Machine-learning estimates, not calculations

3C-silicon carbide, vacancy-assisted diffusion of substitutional Mo on Si sites, 2+ charge state by ML-estimated HSE => migration barrier 6.02 eV
diamond (carbon), Be interstitial defect neighboring a substitutional Si impurity (Be_i–Si_C) by ML-predicted HSE => binding energy (positive if they attract) (Si_C(0) + Be_i(0) → Si_C–Be_i(0)) 0.08 eV